Q: What does ML-HSE give for cobalt chromium oxide (Co6Cr2O) (C2/m)?
A: The predicted band gap is 0.00 eV.

Q: What does ML-HSE give for HgBaIBr (P4/nmm)?
A: The predicted band gap is 2.09 eV.

Q: What does ML-HSE give for thallium tin iodide (Tl4SnI6) (P4/mnc)?
A: The predicted band gap is 2.14 eV.

Q: What does ML-HSE give for francium sodium cadmium fluoride (Fr3NaCd2F9) (P-3m1)?
A: The predicted band gap is 0.00 eV.

Task: estimate the ML-HSE result for cadmium tin zirconium phosphide (Cd2SnZrP4) (I-4).
Answer: predicted band gap 1.74 eV

Q: What does ML-HSE give for EuBa2B6O12 (R-3)?
A: The predicted band gap is 2.25 eV.

Q: What does ML-HSE give for ScCdZnSrNaSe5 (Pm)?
A: The predicted band gap is 2.02 eV.

Task: estimate the ML-HSE result for LiPSe2 (P2/m).
Answer: predicted band gap 1.12 eV

Q: What does ML-HSE give for Zn3Mg3Te4Se2 (P-4m2)?
A: The predicted band gap is 2.47 eV.

Q: What does ML-HSE give for strontium yttrium oxide (SrY2O4) (P1)?
A: The predicted band gap is 5.22 eV.

Task: estimate the ML-HSE result for calcium zinc iridium oxide (CaZnIrO5) (C2/c).
Answer: predicted band gap 1.50 eV

Task: estimate the ML-HSE result for calcium manganese germanide (CaMnGe) (Pnma).
Answer: predicted band gap 0.47 eV

Q: What does ML-HSE give for Pt3Ti3CBr12 (P2_1)?
A: The predicted band gap is 1.80 eV.

Q: What does ML-HSE give for CoMn3Se2S2 (Cmm2)?
A: The predicted band gap is 1.82 eV.

Q: What does ML-HSE give for francium lithium manganese oxide (Fr2LiMnO4) (Cmc2_1)?
A: The predicted band gap is 3.59 eV.

Q: What does ML-HSE give for magnesium nickel oxide (Mg4NiO5) (Ama2)?
A: The predicted band gap is 4.85 eV.